Learned estimates of DFT results for real and hypothetical materials (not simulated directly).

- Fm-3m YSb(100) on I-42d SiO2(101): ML-r2SCAN+rVV10 with HSE06 band edges (remark: this method failed a lab check) φ_Bn 2.8 eV
- TbZn(100) deposited on Ba2SnO4(001): ML-r2SCAN+rVV10 with HSE06 band edges (remark: this method failed a lab check; 4f levels left out) φ_Bn 0.3 eV